Learned estimates of DFT results for materials that may not exist (not first-principles results).

Crystal; Symmetry; Case; Functional; Remark; (−1/0) level's depth below the conduction band minimum [eV]
zinc metaarsenite; P21/c, No. 14; Ge substitutional on As; ML-r2SCAN+rVV10 with HSE06 band edges; further charges may be stable; 2.7
Cu2CdGeO2S2; Pmn21, No. 31; missing Cu atom; ML-HSE06; further charges may be stable; 1.3
Nb2SiTe4; P21/c, No. 14; N substitutional on Te; ML-r2SCAN+rVV10 with HSE06 band edges; further charges may be stable; 0.2
YCuTeS; R-3m; S on Cu's site; ML-HSE06; further charges may be stable; 1.6
PbInSiS4; P21, No. 4; Al substitutional on Si; ML-r2SCAN+rVV10 with HSE06 band edges; further charges may be stable; 2.1
strontium fluorosilicate; R-3m, No. 166; interstitial F; ML-r2SCAN with HSE06 band edges; further charges may be stable; 6.6
Sr5Mo2N7; P-1, No. 2; Ru substitutional on N; ML-HSE06; further charges may be stable; 0.9
Cd3Se2S; Cc, No. 9; Sm substitutional on Cd; ML-r2SCAN with HSE06 band edges; "further charges may be stable; 4f levels left out"; 0.0
Cu2HgSnS4; I-42m, No. 121; Br substitutional on S; ML-r2SCAN with HSE06 band edges; further charges may be stable; 0.0
SrCuSb; P63/mmc, No. 194; Ge substitutional on Sb; ML-HSE06; further charges may be stable; 0.4
Ag2MgGeSe4; I-4, No. 82; missing Mg atom; ML-HSE06; further charges may be stable; 1.2
La3GaO6; Cmc21, No. 36; Al substitutional on O; ML-r2SCAN with HSE06 band edges; further charges may be stable; 1.4
Ag2HgSiS4; P3, No. 143; missing S atom; ML-r2SCAN+rVV10 with HSE06 band edges; further charges may be stable; 0.2
gallium(III) arsenide; F-43m, No. 216; Si substitutional on As; ML-r2SCAN with HSE06 band edges; further charges may be stable; 1.3
BaMg2P2; P-3m1, No. 164; Li substitutional on Mg; ML-r2SCAN+rVV10 with HSE06 band edges; further charges may be stable; 1.7
YSc2N3; P-3m1, No. 164; Eu substitutional on Y; ML-HSE06; further charges may be stable; 0.2
Sr4GeSe5; I4; As on Se's site; ML-r2SCAN+rVV10 with HSE06 band edges; further charges may be stable; 1.8
Bi2PdZrO6; C2, No. 5; Nb substitutional on Zr; ML-HSE06; further charges may be stable; 0.4
YSeF; P21/m; N on Se's site; ML-DD-RSH-CAM; further charges may be stable; 2.6
Na3Cu3Te2As4; Cm, No. 8; interstitial Te; ML-DD-RSH-CAM; further charges may be stable; 0.2
alpha-zirconium tungstate; -; H interstitial; ML-r2SCAN with HSE06 band edges; further charges may be stable; 0.7
Zn2SiO4; Pnma; N on O's site; ML-HSE06; further charges may be stable; 1.7
aluminium niobate; C2/m, No. 12; Si substitutional on Al; ML-r2SCAN with HSE06 band edges; further charges may be stable; 0.2
mercury(II) tungstate; I41/a, No. 88; missing O atom; ML-r2SCAN with HSE06 band edges; further charges may be stable; 0.4
LiB13C2; Imma; Al on C's site; ML-HSE06; further charges may be stable; 1.3
NaZnP; P4/nmm; Li on Zn's site; ML-HSE06; further charges may be stable; 1.8
IrAsS; P21/c, No. 14; missing S atom; ML-DD-RSH-CAM; further charges may be stable; 0.6
MgCd2Se2S; Cmc21, No. 36; As substitutional on S; ML-HSE06; further charges may be stable; 1.3
C6H9N3O5S; Cc, No. 9; missing H atom; ML-HSE06; further charges may be stable; 2.1
wurtzite-derived Mg2PN3; -; C substitutional on N; ML-HSE06; further charges may be stable; 3.5
Ag4CdSi2S7; Cc; Pd on Si's site; ML-r2SCAN with HSE06 band edges; further charges may be stable; 1.6
BaLaAuSeS2; Cmcm, No. 63; N substitutional on Se; ML-r2SCAN+rVV10 with HSE06 band edges; further charges may be stable; 1.9